Estimated by a model fitted to DFT

Hf interstitial migration in CdTe (+4 charge state) was studied in ML-estimated r²SCAN, where its migration barrier equals 1.46 eV.
The Lu–vacancy pair moving on the Be sublattice in hexagonal BeO (P63mc) (wurtzite, -1 charge state) was studied in surrogate r²SCAN, where its migration barrier equals 3.04 eV.
Within ML-estimated r²SCAN, the N–vacancy pair moving on the Si sublattice in hexagonal SiC (P63mc) (4H, -1 charge state) is found to have a migration barrier of 5.9 eV.
Ti interstitial migration in orthorhombic HfO2 (Pca21) (polar orthorhombic, neutral) was studied in ML-r²SCAN, where its migration barrier equals 2.28 eV.
Ag migration by the interstitial mechanism in Cu2O (Pn-3m) (cuprite, charge +1) was studied in ML-estimated r²SCAN, where its migration barrier equals 0.3 eV.
Within ML-predicted HSE, Re migration by the vacancy mechanism in Si (Fd-3m) (diamond-cubic, on Si's site, paired with a vacancy of Si, charge -1) is found to have a migration barrier of 2.3 eV.
Mo interstitial migration in cubic In2O3 (Ia-3) (bixbyite, +2 charge state) was studied in ML-estimated r²SCAN, where its migration barrier equals 1.86 eV.
The C–vacancy pair moving on the O sublattice in tetragonal ZrSiO4 (I41/amd) (zircon-type, neutral) was studied in ML-estimated r²SCAN, where its migration barrier equals 2.18 eV.
Within surrogate HSE, the Ga–vacancy pair moving on the As sublattice in AlAs (-1 charge state) is found to have a migration barrier of 2.75 eV.
Within ML-estimated HSE, the Be–vacancy pair moving on the Zr sublattice in monoclinic ZrO2 (P21/c) (monoclinic, -6 charge state) is found to have a migration barrier of 1.91 eV.
The Fe–vacancy pair moving on the Sc sublattice in cubic Sc2O3 (Ia-3) (bixbyite, -2 charge state) was studied in ML-predicted r²SCAN, where its migration barrier equals 2.5 eV.
Within ML-r²SCAN, Bi interstitial migration in ZnTe (+3 charge state) is found to have a migration barrier of 1.25 eV.
O interstitial migration in GaN (+2 charge state) was studied in surrogate r²SCAN, where its migration barrier equals 1.87 eV.
Within ML-r²SCAN, Zr interstitial migration in cubic BAs (F-43m) (zinc-blende, +1 charge state) is found to have a migration barrier of 3.01 eV.
Within ML-estimated HSE, Mn interstitial migration in monoclinic Al2O3 (C2/m) (θ-phase, +4 charge state) is found to have a migration barrier of 1.66 eV.
Within ML-estimated HSE, Pt interstitial migration in cubic ZnS (F-43m) (zinc-blende, neutral) is found to have a migration barrier of 0.81 eV.